Formula & Space group & System & Method & Solution energy referenced to the solute's elemental chemical potential [eV] \\
\hline
Bi (bismuth) & R-3m, #166 & Cu at infinite dilution & ML-r²SCAN+rVV10 & 1.65 \\
3C-silver & - & Ir at infinite dilution & ML-DFT (r2SCAN) & 1.64 \\
Pd (palladium) & Fm-3m, #225 & Ge at infinite dilution & ML-DFT (r2SCAN) & -1.45 \\
Ta (tantalum) & Pm-3n, #223 & Pd at infinite dilution & ML-DFT (r2SCAN) & -1.00 \\
Mn (manganese) & I-43m, #217 & Ti at infinite dilution & ML-DFT (r2SCAN) & -0.53 \\
Ni & P63/mmc & dilute Ru solute & ML-DFT (r2SCAN) & 0.45 \\
fcc rhodium & - & S at infinite dilution & ML-DFT (r2SCAN) & 1.07 \\
Sb & R-3m & dilute Ti solute & ML-r²SCAN+rVV10 & 0.70 \\
Sn (tin) & I4$_{1}$/amd, #141 & Bi at infinite dilution & ML-DFT (r2SCAN) & 0.23 \\
bcc chromium & - & Mg at infinite dilution & ML-DFT (r2SCAN) & 1.29 \\
Sc (scandium) & P6$_{3}$/mmc, #194 & Cr at infinite dilution & ML-DFT (r2SCAN) & 0.66 \\
Zn & Fm-3m & dilute Cr solute & ML-DFT (r2SCAN) & 0.31 \\
alpha-tungsten & - & Y at infinite dilution & ML-DFT (r2SCAN) & 2.49 \\
Nb & Im-3m & dilute Ti solute & ML-DFT (r2SCAN) & 0.20 \\
Ru (ruthenium) & P6$_{3}$/mmc, #194 & In at infinite dilution & ML-DFT (r2SCAN) & 1.22 \\